Estimates, from a fitted model

ML-estimated high-frequency dielectric constant:
MnHgTe2, 10.3
Ti3N4 (trititanium tetranitride), 13.0
iridium osmium selenide (Ir0.2Os0.8Se2), 15.7
DySbO4, 3.82
LuPSe3, 7.0
Pb0.65Sn0.35Se, 27.0
hafnium cobalt oxide (Hf0.9Co0.1O2) [No. 164], 4.40
barium copper iron oxide (Ba2Cu2Fe12O22), 5.5